Machine-learning estimates for known or invented materials (not calculations):

Q: What does ML-HSE06 on a learned potential's paths give for migration of the Ag vacancy in BaAgScS2Se (Pm) (ion charge: 1, path: the easiest)?
A: The barrier height for migration is 0.79 eV.

Q: What does ML-r2SCAN give for a (100) slab of Ca2Sr2Hf3ZrO12 (P41)?
A: The surface energy per unit area is 1.41 J/m².

Q: What does ML-r2SCAN, quasi-harmonic to first order give for intermetallic Sc4CrBe4 (I4/m)?
A: The average linear CTE at room temperature (r2SCAN) is 11.3 ppm/°C.

Task: estimate the ML-optB86b-vdW result for Ga3Fe5Ge3Te7 (Pnma).
Answer: predicted E_gap 0.00 eV

Task: estimate the ML-r2SCAN+rVV10 result for rhombohedral Bi4Se3(0001)/cubic TiC(100) (remark: this method failed a lab check).
Answer: ideal work of separation (W_sep) 0.54 J/m²

Task: estimate the ML-r2SCAN+rVV10 result for orthorhombic Te2SO7(010)/cubic PoO2(110) (remark: this method failed a lab check).
Answer: ideal work of separation (W_sep) 0.17 J/m²

Task: estimate the ML-r2SCAN result for the cesium copper tin fluoride CsCu2SnF8 (P-1) (remark: without LO-TO splitting).
Answer: highest optical phonon frequency at Γ 548 cm^-1

Task: estimate the ML-r2SCAN+U result for Li2Be4GaCuO7 (R3m).
Answer: elastic shear modulus 104 GPa

Task: estimate the ML-r2SCAN+rVV10 result for TiIn18Se11S7 (P21/m).
Answer: average electron effective mass 0.32 m_e

Task: estimate the ML-r2SCAN+rVV10 result for MnVSi2N2 (P4/nmm).
Answer: bulk modulus K 224 GPa

Task: estimate the ML-r2SCAN+rVV10 on a learned potential's paths result for migration of the La vacancy in La3Sb2S (Immm) (path: the easiest).
Answer: barrier height for migration 2.16 eV

Q: What does ML-r2SCAN give for Al2CO (aluminum monoxycarbide) (C2/m)?
A: The predicted E_gap is 1.93 eV.

Q: What does ML-r2SCAN with HSE06's shift give for amorphous Se-In-Ge (39 at.% In and 15 at.% Ge, balance Se) (remark: a learned potential made the glass; this method failed a lab check)?
A: The predicted E_Tauc is 0.58 eV.

Q: What does ML-r2SCAN give for intermetallic V2Mo3Rh3 (Pmmm)?
A: The Drude plasma energy ħΩ_p is 5.10 eV.

Task: estimate the ML-r2SCAN result for Na4B2O5 (C2/c) (temperature: 300).
Answer: isotope-pure κ_ph at room temperature, averaged over directions (BTE, r2SCAN) 2.01 W/mK

Q: What does ML-r2SCAN give for SrCa6O(PO4)4 (R-3m) (T = 300 K)?
A: The lattice thermal conductivity κ_pure of isotopically pure material is 1.42 W/mK.